Surrogate-model predictions

| compound | symmetry | system | theory | result |
|---|---|---|---|---|
| quartz-type GeO2 | - | zirconium atom occupying a germanium site beside silicon substituting for germanium | estimated HSE06 | complex binding energy with E_F at the conduction band's bottom 0.06 eV |
| alpha-quartz SiO2 | P3221 | lithium interstitial beside a potassium interstitial | ML-predicted HSE06 | energy gain upon K_i(+1) + Li_i(+1) → K_i–Li_i(+2) -1.02 eV |
| β-Si3N4 | - | As_N-V_N pair | ML-predicted HSE06 | binding energy (positive if they attract) (As_N(+1) + v_N(+1) → As_N–v_N(+2)) 0.42 eV |
| anatase TiO2 | - | Nb_Ti-Si_Ti complex | ML-HSE06 | pair binding energy at total charge +1 0.06 eV |
| β-Ga2O3 | - | single Ta atom replacing Ga adjacent to the O vacancy | ML-estimated HSE06 | binding energy of the neutral pair 0.17 eV |
| zinc-blende GaSb | - | As_Ga-Sr_Ga pair | estimated HSE06 | binding energy of the +1 complex 0.56 eV |
| HfZrO4 | Pc | W substituting for Hf in the first coordination shell of Sr occupying one Hf site, an ordered alloy | estimated HSE06 | binding energy (positive if they attract) (Sr_Hf(-2) + W_Hf(-3) → Sr_Hf–W_Hf(-5)) -0.58 eV |
| InGaZnO4 | P2/m | complex of a single Zn interstitial and one As atom in place of a host Zn atom at nearest-neighbour separation, an ordered alloy | estimated HSE06 | association energy for As_Zn(+1) + Zn_i(0) → As_Zn–Zn_i(+1) 0.7 eV |
| alpha-BeO | - | Mg_Be substitution next to selenium replacing an oxygen atom | ML-estimated HSE06 | binding energy (positive if they attract) (Fermi level at the conduction band's bottom) 0.56 eV |
| sapphire (Al2O3) | - | complex of As substituting for Al and interstitial Cu | estimated HSE06 | binding energy (positive if they attract) (between neutral defects) 2.93 eV |
| monoclinic HfO2 | - | B on Hf's site next to Mg on Hf's site | surrogate HSE06 | stabilization energy of the pair in B_Hf(-1) + Mg_Hf(0) → B_Hf–Mg_Hf(-1) 1.28 eV |
| 3C-SiC | - | Ag on Si's site next to As on Si's site | ML-estimated HSE06 | binding energy, neutral complex from neutral partners 1.9 eV |
| wurtzite GaN | - | nearest-neighbour pair of the N_i defect and C occupying one N site | ML-predicted HSE06 | neutral-state association energy 2.59 eV |
| silicon | - | B on Si's site next to S on Si's site | ML-HSE06 | complex binding energy, B_Si(-1) + S_Si(+1) → B_Si–S_Si(0) 0.5 eV |
| bulk 2H-MoS2 | - | Sr_Mo substitution paired with interstitial iron | ML-HSE06 | stabilization energy of the pair in Sr_Mo(-1) + Fe_i(+1) → Sr_Mo–Fe_i(0) 1.59 eV |
| zinc-blende ZnSe | F-43m | strontium substituting for zinc next to zirconium replacing a zinc atom | estimated HSE06 | defect-pair binding energy for Sr_Zn(0) + Zr_Zn(+1) → Sr_Zn–Zr_Zn(+1) 0.08 eV |